Machine-learning estimates, not calculations

Within surrogate r²SCAN+rVV10, P-421c Pd4S(100) on Pm-3m TmMg(110) is found to have a separation work of 4.17 J/m².

rhombohedral PdCoO2(0001) on a tetragonal AcOCl(001) substrate was studied in surrogate r²SCAN+rVV10 (remark: this method failed a lab check: work of separation), where its separation work equals 1.23 J/m².